Machine-learning estimates, not calculations

{"compound": "c-Si", "system": "Ti-vacancy complex (VSi–TiSi)", "method": "ML-estimated HSE06 hybrid DFT", "E_bind (neutral defects, energy released on pairing) [eV]": 1.21}
{"compound": "monoclinic HfO₂", "system": "vacancy–Al complex (VHf–AlHf)", "method": "ML-estimated HSE06 hybrid DFT", "E_bind (Fermi level at the host's own trapped hole's level, energy released on pairing) [eV]": 0.15}
{"compound": "α-Al₂O₃", "space_group": "R3̄c", "system": "C–Ca complex (Cᵢ–Ca_Al)", "method": "ML-predicted HSE06 hybrid DFT", "E_bind (E_F at the VBM, energy released on pairing) [eV]": 0.74}
{"compound": "C", "space_group": "Fd-3m", "system": "B on C's site next to Si on C's site", "method": "ML-predicted HSE06 hybrid DFT", "E_bind (E_F at the VBM, energy released on pairing) [eV]": 0.58}
{"compound": "wurtzite GaN", "space_group": "P63mc", "system": "Hf on Ga's site next to Mn on Ga's site", "method": "ML-HSE06 hybrid DFT", "E_bind (Hf_Ga⁺ + Mn_Ga⁰ ⇌ (Hf_Ga–Mn_Ga)⁺, energy released on pairing) [eV]": 0.22}
{"compound": "4H-CSi", "system": "Ni–O complex (Niᵢ–O_Si)", "method": "ML-predicted HSE06 hybrid DFT", "E_bind (O_Si⁻ + Niᵢ⁻ ⇌ (O_Si–Niᵢ)²⁻, energy released on pairing) [eV]": 2.39}
{"compound": "monoclinic ZrO2", "space_group": "P21/c", "system": "Ag on Zr's site next to Ca on Zr's site", "method": "ML-estimated HSE06 hybrid DFT", "E_bind (Fermi level at the host's own trapped hole's level, energy released on pairing) [eV]": 0.6}
{"compound": "alpha-quartz O₂Si", "system": "Zn–Hf complex (ZnSi–HfSi)", "method": "ML-HSE06 hybrid DFT", "E_bind (neutral defects, energy released on pairing) [eV]": 1.03}
{"compound": "β-Ga₂O₃", "space_group": "C2/m", "system": "Li–Sc complex (Liᵢ–Sc_Ga)", "method": "estimated HSE06 hybrid DFT", "E_bind (Sc_Ga⁰ + Liᵢ⁺ ⇌ (Sc_Ga–Liᵢ)⁺, energy released on pairing) [eV]": 0.06}
{"compound": "c-BN", "system": "C–K complex (Cᵢ–K_B)", "method": "estimated HSE06 hybrid DFT", "E_bind (K_B²⁻ + Cᵢ²⁻ ⇌ (K_B–Cᵢ)⁴⁻, energy released on pairing) [eV]": -0.98}
{"compound": "zinc-blende InP", "system": "N–vacancy complex (Nᵢ–V_In)", "method": "surrogate HSE06 hybrid DFT", "E_bind (neutral defects, energy released on pairing) [eV]": 1.98}
{"compound": "monoclinic HfO₄Zr", "space_group": "Pc", "system": "Sc–Cu complex (ScHf–CuZr), modeled as an ordered alloy", "method": "estimated HSE06 hybrid DFT", "E_bind (Cu_Zr⁰ + Sc_Hf⁰ ⇌ (Cu_Zr–Sc_Hf)⁰, energy released on pairing) [eV]": 0.92}
{"compound": "zinc-blende GeSi", "space_group": "F4̄3m", "system": "K–vacancy complex (Kᵢ–V_Ge), modeled as an ordered alloy", "method": "surrogate HSE06 hybrid DFT", "E_bind (E_F at the VBM, energy released on pairing) [eV]": 0.75}
{"compound": "sinoite (N₂OSi₂)", "system": "Na–Fe complex (Naᵢ–Fe_Si)", "method": "surrogate HSE06 hybrid DFT", "E_bind (E_F at midgap, energy released on pairing) [eV]": 1.16}